README: all listed values are machine-learned estimates of what the stated method would give and should not be cited as calculations or measurements. Some random noise has been added.

We consider the Sr-P pair (Sr_{Hf}–P_{O}) in hafnon (hafnium silicate), for which the ML-estimated HSE06 binding energy (positive if they attract) (between neutral defects) is about 2.95 eV.
Modelling the As-Ru pair (As_{O}–Ru_{Be}) in bromellite (BeO) with ML-estimated HSE06, one finds that the association energy for neutral defects (positive means attraction) is 6.48 eV.
Method: ML-estimated HSE06; property: binding energy (positive if they attract) (between neutral defects); structure: Ba on Ga's site next to interstitial Na in zinc-blende GaP (F-43m); value: about 2.97 eV.
Within ML-estimated HSE06, the E_bind (energy released on pairing) for neutral pair from neutral constituents for phosphorus-site arsenic paired with indium-site bismuth (As_P–Bi_In) in zincblende indium phosphide comes to about 0.73 eV.
ML-estimated HSE06 pair binding energy (energy of the isolated neutral defects minus that of the neutral pair) for a defect pair in ML WS2 with the B adatom next to an extra Nb atom on the monolayer: 3.2 eV.
For the binding energy of the complex for neutral pair from neutral constituents (energy released on pairing) of the vacancy-boron pair (VO–BHf) in hafnium silicate (HfSiO4) (I4_1/amd), ML-estimated HSE06 yields about 5.0 eV.
Q: What is the ML-estimated HSE06 binding energy (positive if they attract) (between neutral defects) for the complex formed by Cd incorporated on the Al sublattice and Ti incorporated on the Al sublattice in rhombohedral lanthanum aluminum oxide (R-3c)? A: about 4.1 eV.
Applied to Se substituting for N adjacent to interstitial Fe in β-silicon nitride (P6₃/m), ML-estimated HSE06 gives the binding energy (positive if they attract) (between neutral defects) as 0.46 eV.
The pair binding energy (positive means attraction) for neutral defects obtained with ML-estimated HSE06 for a pair made of a vanadium interstitial defect and chlorine replacing oxygen in ceria (cerium dioxide) (#225) is 0.11 eV.
Question: For a Bi atom occupying an O lattice site adjacent to an O interstitial in bixbyite indium oxide, what is the E_b (isolated defects minus complex) for neutral defects in ML-estimated HSE06? Answer: 2.9 eV.
The ML-estimated HSE06 result for the complex binding energy (neutral pair from neutral constituents, energy cost of separating the pair) of molybdenum in an interstitial position paired with aluminum in an interstitial position in gallium antimonide-I is 1.0 eV.
In the ML-estimated HSE06 description of P on a lattice site neighboring Nb on a lattice site in diamond (C), the binding energy (positive if they attract) (between neutral defects) is 1.2 eV.
Density functional theory with ML-estimated HSE06 puts the defect-pair binding energy (all species neutral, positive for attraction) for the 1NN complex of Ti at a site normally held by Te with the V_Mo defect in ML MoTe2 at 3.1 eV.
Note that the ML-estimated HSE06 binding energy (positive if they attract) (between neutral defects) for F_Te-Na_i in Cd1 Te1 is 0.7 eV.
For the Ca_Zn-C_i complex in zinc blende ZnS (#216), ML-estimated HSE06 gives the binding energy (positive if they attract) (between neutral defects) as 0.2 eV.
The binding energy Eb (> 0 is attractive) for neutral pair from neutral constituents obtained with ML-estimated HSE06 for Sr on La's site next to interstitial Pd in hexagonal La2O3 (P-3m1) is about 3.8 eV.
System: a complex of a bromine-on-arsenic substitution and an interstitial silver atom in zinc-blende BAs; functional: ML-estimated HSE06; binding energy (positive if they attract) (between neutral defects): 1.5 eV.
